# Approximate values from a learned model for materials that may not exist (not simulated directly)

compound  space group  method  resistivity ρ at 300 K [uOhm cm]
TbSb6  R3m  ML-r2SCAN  84
SrNiSn4  Cmcm  ML-PBEsol + spin-orbit coupling  28
Ti3Pd4As4  Pm  ML-r2SCAN  103
Hf2CuSb3  P-4m2  ML-r2SCAN  37
Ag6CrSiO8  I41/amd  ML-PBEsol  76
KTi2Se3  P6/mmm  ML-r2SCAN  140
InZr3N4  Pm-3m  ML-PBEsol  24
Sr2Cu6P5  I4/mmm  ML-r2SCAN  38
CaIn4Pb5  P4/mmm  ML-r2SCAN  40
Li8USn3Se12  P-6m2  ML-r2SCAN  100
CaPd2  Pnma  ML-r2SCAN  11
Ti2TlN  P63/mmc  ML-r2SCAN  28
Sc3SnO  Pm-3m  ML-PBEsol + spin-orbit coupling  49
Pt5InAs  P4/mmm  ML-PBEsol + spin-orbit coupling  20
ZrTaMn  Imma  ML-PBEsol + spin-orbit coupling  44
MnMg  P63/mmc  ML-PBEsol  45